| Compound | Space group | Theory | Remark | Result |
|---|---|---|---|---|
| amorphous Nb94Ca6 oxynitride with 50% N | - | ML-r²SCAN+rVV10 | a learned potential made the glass | mass density ρm 4.92 g/cm³ |
| Hf₂Zn₄Fe₃Ag₃O₁₇ | C2/m, monoclinic | ML-DD-r²SCANH with spin-orbit coupling | - | predicted band gap 1.38 eV |